Surrogate-model predictions

CuZn (110) on top of KMgF3 (110) (cubic perovskite type) by ML-predicted r²SCAN+rVV10 (remark: this method failed a lab check: a work of adhesion's change between two substrates) => work of separation (WoS) 0.43 J/m^2
Pm-3m TbZn(111) on P63/mmc AuSn(0001) by ML-predicted r²SCAN+rVV10 => work of interfacial separation 3.11 J/m^2
Fd-3m ScNi2(111) on Im-3m Fe(100) by ML-predicted r²SCAN+rVV10 => work of interfacial separation 3.8 J/m^2
A15 Nb3Te (111)/trigonal CaI2 (0001) interface by ML-predicted r²SCAN+rVV10 (remark: this method failed a lab check: work of separation) => work of interfacial separation 0.56 J/m^2
rhombohedral CuRhO2 (10-14)/cubic KBr (110) interface by ML-predicted r²SCAN+rVV10 => work of interfacial separation 0.52 J/m^2
cubic FeNi3 (100)/tetragonal Mo5Si3 (110) interface by ML-predicted r²SCAN+rVV10 => work of interfacial separation 4.75 J/m^2
Fm-3m TiN(100) on I4/mmm Ca4Bi2O(001) by ML-predicted r²SCAN+rVV10 (remark: this method failed a lab check: work of separation) => work of interfacial separation 0.65 J/m^2
orthorhombic ZrPtGe (001)/fluorite-type PrH2 (111) interface by ML-predicted r²SCAN+rVV10 => work of interfacial separation 2.55 J/m^2
La (001) on top of Mo5Si3 (101) (W5Si3 type) by ML-predicted r²SCAN+rVV10 (remark: this method has passed no lab check, and failed one on pairs that react) => work of separation (WoS) 3.29 J/m^2
cubic LaTe (100)/trigonal HfSe2 (0001) interface by ML-predicted r²SCAN+rVV10 (remark: this method failed a lab check: work of separation) => work of interfacial separation 1.01 J/m^2
P-4m2 Ga2AsP(001) [zincblende (100)] on F-43m GaP(110) by ML-predicted r²SCAN+rVV10 => work of interfacial separation 1.19 J/m^2
L12 VIr3 (111)/L12 NbIr3 (100) interface by ML-predicted r²SCAN+rVV10 => work of interfacial separation 5.75 J/m^2
P-62m TaN(10-10) on Fd-3m ZrW2(110) by ML-predicted r²SCAN+rVV10 => work of interfacial separation 4.78 J/m^2
Y(0001) on Pt-ended PtCoO2(0001) (delafossite structure) by ML-predicted r²SCAN+rVV10 (remark: this method has passed no lab check, and failed one on pairs that react) => work of separation (WoS) 5.92 J/m^2
R-3m CaCN2(11-20) on Fm-3m Rb2Se(110) by ML-predicted r²SCAN+rVV10 => work of interfacial separation 0.73 J/m^2
Cmcm LaRh(001) on Pmc21 ScAlN2(100) [wurtzite (11-20)] by ML-predicted r²SCAN+rVV10 (remark: this method failed a lab check: work of separation) => work of interfacial separation 1.9 J/m^2
tetragonal TiAlN2 (001) [rock salt (100)]/orthorhombic BiInO3 (110) interface by ML-predicted r²SCAN+rVV10 (remark: this method failed a lab check: work of separation) => work of interfacial separation 1.67 J/m^2
Fm-3m Pb(110) on P-4m2 AlInP2(112) [zincblende (110)] by ML-predicted r²SCAN+rVV10 (remark: this method failed a lab check: work of separation) => work of interfacial separation 0.76 J/m^2
cubic HoTl (110)/tetragonal Mo2B (001) interface by ML-predicted r²SCAN+rVV10 => work of interfacial separation 3.3 J/m^2
Fd-3m Si(110) on Pnma CaTiO3(100) by ML-predicted r²SCAN+rVV10 => work of interfacial separation 1.88 J/m^2
half-Heusler LiAlSi (100)/cubic GaAs (100) interface by ML-predicted r²SCAN+rVV10 => work of interfacial separation 3.38 J/m^2
rock-salt ThSe (100)/tetragonal Nb3B2 (110) interface by ML-predicted r²SCAN+rVV10 => work of interfacial separation 3.13 J/m^2
hexagonal LaCu2 (10-10)/cubic ZnS (111)A interface by ML-predicted r²SCAN+rVV10 (remark: this method failed a lab check: work of separation) => work of interfacial separation 1.75 J/m^2
Pm-3m TmMg(110) on Pnma ZrPtGe(100) by ML-predicted r²SCAN+rVV10 => work of interfacial separation 3.16 J/m^2
thortveitite-type In2Si2O7 (010)/rhombohedral RbDyO2 (10-11) interface by ML-predicted r²SCAN+rVV10 => work of interfacial separation 1.37 J/m^2
hexagonal ZrNi3 (10-10)/tetragonal Si3Ge (210) [diamond structure (310)] interface by ML-predicted r²SCAN+rVV10 (remark: this method failed a lab check: work of separation) => work of interfacial separation 3.64 J/m^2
cubic Ge (111)/CaFe2O4-type SrY2O4 (100) interface by ML-predicted r²SCAN+rVV10 => work of interfacial separation 0.92 J/m^2
tetragonal TaMoN (001)/monoclinic Ni3Sn4 (001) interface by ML-predicted r²SCAN+rVV10 => work of interfacial separation 1.69 J/m^2
cubic NdSe (100)/cubic PbSe (110) interface by ML-predicted r²SCAN+rVV10 (remark: this method failed a lab check: work of separation) => work of interfacial separation 0.95 J/m^2
orthorhombic Cr3C2 (001)/hexagonal SrIn2P2 (0001) interface by ML-predicted r²SCAN+rVV10 (remark: this method failed a lab check: work of separation) => work of interfacial separation 2.34 J/m^2
Pt (001) on top of N-terminated Ta2N (11−21) (ε-Fe2N type) by ML-predicted r²SCAN+rVV10 (remark: this method has passed no lab check, and failed one on pairs that react) => work of separation (WoS) 3.3 J/m^2
monoclinic LaNbO4 (22-1)/tetragonal Ca4As2O (001) interface by ML-predicted r²SCAN+rVV10 => work of interfacial separation 0.87 J/m^2